| compound | theory | remark | result |
|---|---|---|---|
| glassy 92.5SiO₂–7.5La₂O₃ (mol%) | ML-r2SCAN+rVV10 | a learned potential made the glass | formation energy -3.08 eV/atom |
| KTa0.5Nb0.5O3/NaNbO3 heterostructure, strained to PbTi0.5Ge0.5O3 (001) | an ML model of a dielectric-dependent hybrid with spin–orbit coupling | this method failed a lab check | electron barrier from the first layer into the second 0.07 eV |
| crystalline Ru3Pd deposited on HfO2 | ML-r2SCAN | a learned potential made the glass | unrelaxed work of separation 1.43 J/m² |
| TiAl(101)/BaO-terminated BaSnO3(001) interface | ML-r2SCAN+rVV10 with HSE06 band edges | - | electron barrier -0.71 eV |